I-42m Cu2CdSiTe4(001) on Fm-3m CaO(100) was studied in ML-r2SCAN+rVV10, where its shortest distance across equals 1.94 Å.
Within ML-r2SCAN+rVV10, Fm-3m LaMg3(100) on Pm-3m SrHg(110) is found to have a shortest distance across of 3.00 Å.
C2/c Ta2O5(100) on Cmcm La3TaO7(001), fit 2 was studied in ML-r2SCAN+rVV10, where its shortest distance across equals 1.95 Å.
Within ML-r2SCAN+rVV10, the AlNbO4 (110)/SrMg2Sb2 (10-11) interface is found to have a shortest distance across of 2.00 Å.